Approximate values from a learned model for known or invented materials:

[ML-r2SCAN+U+rVV10] W7MoSi16O48 (C2), (10-1) slab: ionisation energy = 5.52 eV
[ML-HSE06] caesium antimony bromide (P-3m1): high-frequency dielectric constant = 4.09
[ML-r2SCAN] Rb2SrThO4 (P2/m): electron band mass = 0.59 m_0
[ML-r2SCAN] Sc2AlSi (Amm2): bulk elastic modulus = 90 GPa
[ML-r2SCAN with HSE06 band edges] Ba4AgAuO6 (Cmcm), K on Ba's site, in the growth that favours it most (remark: further charges may be stable): formation energy for EF in the middle of the band gap = -0.49 eV
[ML-r2SCAN+rVV10 with HSE06 band edges] As2S3 (P21/c), C on As's site (remark: further charges may be stable): transition level ε(0/-) measured from the VBM = 1.04 eV
[ML-r2SCAN] SrSbO3 (P2_1/c), (100) slab: ionisation energy = 4.66 eV
[ML-r2SCAN+U] Sr2PuRuO6 (P21/c): effective mass of holes = 2.48 m_0
[ML-r2SCAN] MgMo on amorphous Al2O3 (remark: a learned potential made the glass; this method failed a lab check): WF_eff = 3.41 eV
[ML-r2SCAN+rVV10] melt-quenched amorphous Mg26.8La18.6O54.6 (remark: a learned potential made the glass): energy of formation = -3.20 eV atom⁻¹
[ML-r2SCAN+rVV10] KPtLa2 (R-3m): formation energy from the elements = -0.62 eV atom⁻¹
[ML-r2SCAN+rVV10] melt-quenched amorphous Si16.7Ti16.7O66.7 (remark: a learned potential made the glass): Young's modulus of elasticity = 72 GPa
[ML-r2SCAN] Ca6RuO7(OLi) (I4mm): formation energy from the elements = -2.74 eV atom⁻¹
[ML-r2SCAN with HSE06's shift] melt-quenched amorphous Si21.1La14.7O64.2 (remark: a learned potential made the glass; this method failed a lab check): estimated Tauc gap = 6.42 eV
[ML-rev-vdW-DF2] K2Li3CuSeTe2 (C2/m): estimated band-gap energy = 1.48 eV
[ML-r2SCAN+rVV10] Zn7Be8ReS16 (P21), (001) surface, from the bulk band edges: ionisation energy = 5.01 eV
[ML-r2SCAN+rVV10] orthorhombic dicalcium germanide, (001) slab: ionisation energy = 2.75 eV
[ML-r2SCAN+rVV10 with HSE06 band edges] palladium(111) coating on trigonal boria-structured boron oxide (01−11): electron Schottky barrier = 3.77 eV
[an ML model of an optimally tuned hybrid with spin-orbit coupling] SrGaSiP3 (P2_1): estimated band-gap energy = 1.69 eV
[ML-r2SCAN] Au (P63/mmc), dilute Mn solute: dissolution energy from the elemental solute = -0.81 eV
[ML-r2SCAN+rVV10] TlBiSn2Te4 (P4/mmm), (001) slab: γ_surf = 0.32 J/m2
[ML-r2SCAN] Be12LaMo7O32 (P1): estimated band-gap energy = 0.43 eV
[ML-HSE06] ZnSnF4 (C2): high-frequency dielectric constant = 2.91
[ML-r2SCAN] NbSi2 on GaN(10-10): energy per unit interface area = 1.91 J/m2